Machine-learning estimates, not calculations

We ran ML-estimated r²SCAN+rVV10 on a HfRu (111) [Pm-3m]/Sm (0001) [P6<sub>3</sub>/mmc] stack and found that its interfacial work of separation is 3.76 J/m2.
We ran ML-estimated r²SCAN+rVV10 on a LuMg (110) [Pm-3m]/WC (10-10) [P-6m2] stack and found that its interfacial work of separation is 4.05 J/m2.
We ran ML-estimated r²SCAN+rVV10 on a TbMg (100) [Pm-3m]/TbHg (100) [Pm-3m] stack and found that its interfacial work of separation is 3.15 J/m2.
We ran ML-estimated r²SCAN+rVV10 on I4/mcm Nb5Si3(101) on P63/mmc K3P(10-10) (remark: this method failed a lab check: work of separation) and found that its interfacial work of separation is 1.25 J/m2.